ML-r2SCAN+rVV10 predicts that GeSiTeSe3 in P1 has a vibrational free energy (200 K) of 3.7 meV/atom.
ML-DFT (r2SCAN) gives Dy3CrO6(BO3) in P63, No. 173 a vibrational free energy (200 K) of 66.5 meV/atom.
ML-DFT (r2SCAN) predicts that Co3Mn4 in I4/mmm, No. 139 has a vibrational free energy (200 K) of 25.1 meV/atom.
ML-r2SCAN+U predicts that CoAsO4 in C2221, No. 20 has a vibrational free energy (200 K) of 61.5 meV/atom.
ML-r2SCAN+rVV10 predicts that AgHgS in P63/m, No. 176 has a vibrational free energy (200 K) of -22.4 meV/atom.
ML-r2SCAN+rVV10 gives CrPSe4 in C2/m, No. 12 a vibrational free energy (200 K) of 12.4 meV/atom.
ML-DFT (r2SCAN) predicts that CuGe2S4 in P-42m has a vibrational free energy (200 K) of 18.1 meV/atom.
ML-DFT (r2SCAN) gives RaTiSi3O9 in P-6c2, No. 188 a vibrational free energy (200 K) of 78.8 meV/atom.